Approximate values from a learned model for real and hypothetical materials:

Within ML-DFT (r2SCAN), BaMgAu2 (001) (space group Pmma) is found to have an adsorption energy of H by r2SCAN of -0.21 eV.